Machine-learning estimates, not calculations

Within surrogate HSE06, a N atom at an interstitial site beside Lu on the Hf site in polar orthorhombic HfO2 is found to have a complex binding energy, Lu_Hf(-1) + N_i(+3) → Lu_Hf–N_i(+2) of 0.87 eV.

Within surrogate HSE06, substitutional W on the Zr site and substitutional Y on the Zr site side by side in monoclinic ZrO2 (P21/c) is found to have a binding energy (positive if they attract) (W_Zr(0) + Y_Zr(-1) → W_Zr–Y_Zr(-1)) of 0.11 eV.

Within surrogate HSE06, the Re_C-H_i pair in diamond is found to have a binding energy (positive if they attract) (Re_C(+2) + H_i(0) → Re_C–H_i(+2)) of 2.79 eV.

Within ML-predicted HSE06, the Fe_Ga-Zr_Ga complex in wurtzite GaN is found to have a binding energy for all-neutral constituents of 1.15 eV.